compound  space group  case  method  remark  result
Ag₂SiSrS₄  I4̄2m, #121  (0 0 1) slab  ML-r²SCAN  -  ionization potential 5.28 eV
Sr2ZrO4  P42/ncm  Sc on Zr's site  an ML model of the study of a defect (r2SCAN, against HSE06's band edges, with one trapped carrier's self-interaction removed)  further charges may be stable  mid-gap defect formation energy in the most favourable chemical-potential limit -0.36 eV
LaTaS₄  P2₁/c, #14  Vac_Ta  ML-HSE  further charges may be stable  E(−1/0) - E_VBM 0.88 eV
Ca₈Nb₂Sn  Immm, #71  -  ML-r²SCAN  -  formation energy from the elements 0.00 eV per atom